Estimates, from a fitted model

Columns: ML-estimated fundamental gap [eV]; ML-estimated ΔH_f [eV/atom]; ML-estimated mean atomic volume [Å³]; ML-estimated thermal conductivity [W/m·K]; ML-estimated Youngs modulus [GPa]
Li0.7Na1.3Ti3O7 (P21/m, No. 11) | 3.53, -3.0, 11.83, 2.4, 130
Mg(BrO3)2 | 5.49, -0.62, 14.64, 2.2, 42
As1.7Ge0.3S3 | 2.21, -0.21, 23.9, 1.3, 30
In1.33Ga0.67HgSe4 | 1.64, -0.57, 27.1, 1.0, 46
Cu1.72Zn1.16Sn0.891Ge0.099Se4 | 1.05, -0.50, 23.0, 2.9, 66
Ga0.6Cr1.4HgS4 | 1.44, -0.74, 19.62, 1.2, 80
Lu0.4Dy0.6VO4 | 3.63, -3.2, 13.25, 6.6, 140
Hf0.14Te0.86S2 | 1.49, -0.21, 26.7, 1.2, 29
Mg1.8Eu1.2Sb4S9 (Pnma, No. 62) | 1.33, -0.9, 23.8, 0.8, 47
CuBi2O6 | 1.13, -0.8, 12.81, 6.3, 120
YBaC4N7 | 4.27, -0.58, 14.64, 3.1, 70
Ge0.99In0.02Ga0.005Al0.015Te | 0.73, -0.19, 27.6, 1.6, 52
ZrAg2BaSe4 | 1.56, -1.2, 26.8, 0.50, 39
SbPPd2S6 | 1.83, -0.37, 22.7, 2.2, 29
TbLi3Te3 | 1.59, -1.3, 25.9, 1.3, 48
Ca0.6Ba0.4CuP | 1.34, -0.9, 20.3, 2.8, 120